Predictions of a model fitted to DFT for real and hypothetical materials (not simulated directly).

ML-r2SCAN+rVV10 with HSE06 band edges run on Fm-3m ZrO2(110) on R-3m NaInS2(10-11) finished: Ev(ZrO₂) - Ev(NaInS₂) = -0.79 eV
ML-r2SCAN+rVV10 with HSE06 band edges run on Os(0001)/Sr-terminated SrHfO₃(101) interface finished: n-type Schottky barrier = 2.83 eV
ML-HSE06 + spin-orbit coupling run on InGaP (In content 31.25%)/InAlAs (In content 31.25%) on GaAs₀.₇₅Sb₀.₂₅(001) (remark: this method failed a lab check) finished: Ec(In₀.₃₁₂₅Al₀.₆₈₇₅As) - Ec(In₀.₃₁₂₅Ga₀.₆₈₇₅P) = 0.21 eV
ML-r2SCAN meta-GGA run on SbZn₅Mo₄ (P4/mmm), Sb–Zn antisite pair, charge: 0 finished: energy required to interchange two atoms on nearby lattice sites = 0.91 eV
ML-r2SCAN meta-GGA run on thulium aluminum garnet (Pm) finished: formation energy = -3.58 eV per atom
ML-r2SCAN+rVV10 run on K₂RbRhCl₆ (potassium rubidium rhodium chloride) (R-3) finished: predicted E_gap = 2.15 eV
ML-r2SCAN+U run on Y3V2Fe3Ge6O25 (C2/m) finished: modulus of rigidity (G) = 69 GPa
ML-r2SCAN meta-GGA run on Pt₅Si₄Zn₂ (20-5) surface (C2/m) finished: work function Φ = 4.77 eV